Estimates, from a fitted model

For each compound: ML-estimated longitudinal sound velocity [km/s]; ML-estimated thermal conductivity [W/(cm K)]; ML-estimated bulk modulus [GPa]; ML-estimated enthalpy of formation from the elements [eV/atom]; ML-estimated Debye temperature [kelvins]
Hf0.05Si0.95O2 = 6.3, 0.052, 54, -3.17, 584
Ba0.92Ni4Sb11.4Sn0.6 = 4.17, 0.114, 78, -0.29, 257
Ca3Al2As4 = 5.1, 0.0258, 54, -1.06, 317
CoSbSc = 5.2, 0.0463, 109, -0.75, 343
Zn0.95Cd0.05 = 4.19, 0.95, 66, -0.05, 321